Estimates for ideal, clean interfaces

Compound, Method, Remark, Work of separation [J/m²]
Os(0001) on TaSi2(0001) (C40 structure), ML-predicted r2SCAN+rVV10, "this method has passed no lab check, and failed one on pairs that react", 4.79
P6/mmm ZrB2(11-20) on Fm-3m KF(100), ML-predicted r2SCAN+rVV10, this method failed a lab check: work of separation, 0.73
scheelite-type HfGeO4 (001)/hexagonal CdS (11-20), ML-predicted r2SCAN+rVV10, -, 0.79
cubic YB6 (110)/orthorhombic PdGe (111), ML-predicted r2SCAN+rVV10, -, 2.41
β′-TaRu (110)/rhombohedral RbDyO2 (0001), ML-predicted r2SCAN+rVV10, this method failed a lab check: work of separation, 0.38
orthorhombic BeSiN2 (010)/scheelite-type ZrGeO4 (001), ML-predicted r2SCAN+rVV10, -, 2.95
β-Ta2N (10-10)/hexagonal Zr (10-10), ML-predicted r2SCAN+rVV10, -, 4.67
cubic TmAu (100)/B27-TiB (101), ML-predicted r2SCAN+rVV10, -, 3.57
TaN (10-11) (P-6m2)/anti-PbCl2-type Cs2S (100), ML-predicted r2SCAN+rVV10, this method failed a lab check: work of separation, 0.46
tetragonal Ba2Nb5O9 (001)/AlB2-type YbSi2 (11-20), ML-predicted r2SCAN+rVV10, -, 1.37
Fm-3m ZrC(100) on F-43m BAs(100), ML-predicted r2SCAN+rVV10, this method failed a lab check: work of separation, 2.89
P-6m2 ZrTe(10-11) on I41/amd Sn(100), ML-predicted r2SCAN+rVV10, -, 1.76
P63/mmc La(0001) on F-43m BN(110), ML-predicted r2SCAN+rVV10, this method failed a lab check: work of separation, 1.62
Sc(0001) on B-ended ReB2(0001) (rhenium diboride structure), ML-predicted r2SCAN+rVV10, "this method has passed no lab check, and failed one on pairs that react", 5.13
WC-type MoP (10-11)/tetragonal TaO2 (100), ML-predicted r2SCAN+rVV10, -, 1.78
hexagonal Ru (0001)/hexagonal CdSe (11-20), ML-predicted r2SCAN+rVV10, this method failed a lab check: work of separation, 1.76
β-MoTe2 (001)/orthorhombic BaCl2 (100), ML-predicted r2SCAN+rVV10, this method failed a lab check: work of separation, 0.21
I-42d CdSnP2(110) on P-4m2 InGaP2(100) [zincblende (110)], ML-predicted r2SCAN+rVV10, -, 1.75
P4/mmm FePt(001) on Pnma SrH2(001), ML-predicted r2SCAN+rVV10, this method failed a lab check: work of separation, 1.64
rhombohedral Sb2TeSe2 (0001)/scheelite-type ZrGeO4 (112), ML-predicted r2SCAN+rVV10, -, 0.4
Pm-3m YPt3(100) on Pnma SrCaGe(001), ML-predicted r2SCAN+rVV10, this method failed a lab check: work of separation, 3
tetragonal PdHg (101)/tetragonal SrCu2O2 (101), ML-predicted r2SCAN+rVV10, this method failed a lab check: work of separation, 1.02
hexagonal Sr (0001)/α2-Ti3Al (0001), ML-predicted r2SCAN+rVV10, -, 1.89
anti-ThCr2Si2-type Gd2BiO2 (001)/hexagonal FeSn (0001), ML-predicted r2SCAN+rVV10, -, 2.78
B2 HoRh (111)/rhombohedral Sr2NI (0001), ML-predicted r2SCAN+rVV10, this method failed a lab check: work of separation, 0.75
rhombohedral Bi3Se4 (0001)/α2-Ti3Al (10-10), ML-predicted r2SCAN+rVV10, -, 2.92
Cu3Au (111)/V-terminated V2AlC (0001), ML-predicted r2SCAN+rVV10, "this method has passed no lab check, and failed one on pairs that react", 4.08
hexagonal Ti3Se4 (10-10)/monoclinic CoGe (100), ML-predicted r2SCAN+rVV10, -, 1.74
L12 CuAu3 (110)/AlB2-type YSi2 (11-20), ML-predicted r2SCAN+rVV10, -, 2.16
AgMg (110)/Nb-terminated Nb2AlC (0001), ML-predicted r2SCAN+rVV10, "this method has passed no lab check, and failed one on pairs that react", 3.29
hexagonal MoN (10-10)/cubic LaPd3 (110), ML-predicted r2SCAN+rVV10, -, 2.89
P63/mmc TiSe(10-10) on I4/m Ti5Se4(100), ML-predicted r2SCAN+rVV10, -, 1.08